Values estimated by a neural network for possibly hypothetical materials (not first-principles results).

We ran ML-r2SCAN on HfMn5 (Cmmm, No. 65) and found that its longitudinal sound speed is 4.44 km/s.
When Zr2TiIr3Sb4 (P-4m2) is calculated with ML-r2SCAN, the longitudinal sound speed is 4.34 km/s.
We ran ML-r2SCAN on Hf2PtPb3 (P6_3/mmc, No. 194) and found that its longitudinal sound speed is 3.06 km/s.
We ran ML-r²SCAN+rVV10 on NaLiZn2N2H10 (P-1, No. 2) and found that its longitudinal sound speed is 3.84 km/s.
When BaNi2Sn (P6_3/mmc, No. 194) is calculated with ML-r2SCAN, the longitudinal sound speed is 3.86 km/s.
When Sr2Ni2Ru2As3 (I-4m2, No. 119) is calculated with ML-r2SCAN, the longitudinal sound speed is 4.54 km/s.
When Gd4SnBi2Se (P2/m, No. 10) is calculated with ML-r²SCAN+rVV10, the longitudinal sound speed is 3.61 km/s.
When In2SbAs3Pt6 (P3m1, No. 156) is calculated with ML-r2SCAN, the longitudinal sound speed is 3.74 km/s.
When Ni4P6WAu2 (Cmcm, No. 63) is calculated with ML-r2SCAN, the longitudinal sound speed is 5.04 km/s.
We ran ML-r2SCAN on Al3RuO (Pmmm) and found that its longitudinal sound speed is 7.35 km/s.
When Ti5B4Mo (R-3m, No. 166) is calculated with ML-r2SCAN, the longitudinal sound speed is 8.38 km/s.
We ran ML-r2SCAN on NaTlS (P4/nmm) and found that its longitudinal sound speed is 2.65 km/s.